Estimated by a model fitted to DFT

Crystal, Method, Remark, W_sep [J/m^2]
face-centered cubic Pt(111)/monoclinic LuNbO₄(010) stack, ML-estimated r²SCAN+rVV10, this method failed a lab check: work of separation, 0.78
cubic FeRh(111)/orthorhombic PtGe(001) stack, ML-estimated r²SCAN+rVV10, -, 3.08
cubic PbF₂(111)/rhombohedral RbLaSe₂(112̄0) stack, ML-estimated r²SCAN+rVV10, -, 0.83
hexagonal K₃P(0001)/wurtzite-derived Zn₂PN₃(100) stack, ML-estimated r²SCAN+rVV10, -, 0.56
γ-Ni(111)/SiO₂(001) [I4̄2d] stack, ML-estimated r²SCAN+rVV10, this method failed a lab check: work of separation, 1.81
R-3c Ga2O3(0001) on R-3m Bi2Se3(0001), ML-estimated r²SCAN+rVV10, -, 0.39
Cu₃Au(111) on rock salt-structured TaC(110), ML-estimated r²SCAN+rVV10, "this method has passed no lab check, and failed one on pairs that react", 3.62
α-CaF₂(111)/cubic CsH(100) stack, ML-estimated r²SCAN+rVV10, -, 0.26
cubic Ta₃Al₂C(110)/tetragonal Ga₂AsP(112) [zincblende (110)] stack, ML-estimated r²SCAN+rVV10, this method failed a lab check: work of separation, 2.26
Pm-3m ScPd3(100) on R-3m CuInO2(11-20), ML-estimated r²SCAN+rVV10, this method failed a lab check: work of separation, 2.69
rhombohedral Y₂C(101̄4)/orthorhombic Ni₂Si(100) stack, ML-estimated r²SCAN+rVV10, -, 3.51
cubic Sc₃InN(100)/trigonal SiO₂(101̄1) stack, ML-estimated r²SCAN+rVV10, this method failed a lab check: work of separation, 2.97
cubic Si(111)/cubic GaN(100) stack, ML-estimated r²SCAN+rVV10, -, 4.19
cubic ZrOS(100)/orthorhombic AgCuS(010) stack, ML-estimated r²SCAN+rVV10, -, 1.4
orthorhombic TcP₃(100)/cuprite Cu₂O(111) stack, ML-estimated r²SCAN+rVV10, -, 1.79
cubic LaCd(110)/CuAu-type NbIr(101) stack, ML-estimated r²SCAN+rVV10, -, 2.82
Immm V3B4(112) on Pnma NiSi(001), ML-estimated r²SCAN+rVV10, -, 3.28
I41/amd NbBO4(110) on R-3m RbNdS2(10-14), ML-estimated r²SCAN+rVV10, -, 0.54
B1 HoAs(100)/hexagonal YSF(101̄0) stack, ML-estimated r²SCAN+rVV10, this method failed a lab check: work of separation, 0.65
hexagonal Zr₅Al₃C(101̄0)/tetragonal BaTe₂(112) stack, ML-estimated r²SCAN+rVV10, this method failed a lab check: work of separation, 1.77
Pnma Ir2Si(001) on P4mm BaTiO3(100), ML-estimated r²SCAN+rVV10, this method failed a lab check: work of separation, 1.58
Pm-3m TmMg(100) on Fm-3m AgBr(100), ML-estimated r²SCAN+rVV10, this method failed a lab check: work of separation, 2.25
monoclinic HfTe₃(001)/hexagonal Co(101̄0) stack, ML-estimated r²SCAN+rVV10, -, 1.62
I4/mcm W2B(001) on Fd-3m HfMo2(110), ML-estimated r²SCAN+rVV10, -, 5.47